ML estimates for materials that may not exist:

Compound, Space group, Method, Static permittivity
AlTeF, P4/nmm, ML-DFT (r2SCAN), 10.1
BrC₂O₄·2H₂O, C2/c, ML-r2SCAN+U+rVV10 and HSE06, 5.44
Mg₁₀GeB₆As₂N₁₂, Amm2, ML-r2SCANh, 7.4
La(CN2)F, P21/m, ML-DFT (r2SCAN), 14.3
PuV₂O₇, Pa3̄, ML-DFT (r2SCAN), 11.2
Sr₂LaTaO₆, P3̄m1, ML-PBE0, 27.6
AgGa₅Se₄S₄, P4̄2m, ML-r2SCAN and r2SCAN+rVV10, 9.4
LiMgAlSe₃, Cc, ML-r2SCANh, 6.8
Li₅Ti₄Nb₅GeO₂₅, P1, ML-DFT (r2SCAN), 37.4
CoFe₃In₃SnO₁₂, Cmc2₁, ML-r2SCAN+U and HSE06, 16.7
Pr3GaO6, Cmc21, ML-DFT (r2SCAN), 14.5
aluminum orthovanadate, Pc, ML-DFT (r2SCAN), 4.64
Pb₅S₂I₆, Im3̄, ML-r2SCAN and r2SCAN+rVV10, 28.5
double perovskite Ca₂LuNbO₆, -, ML-DFT (r2SCAN), 35.8
MgH2, Pnma, ML-DFT (r2SCAN), 10.9
Al₄Ti₃O₁₂, Cc, ML-DFT (r2SCAN), 25.1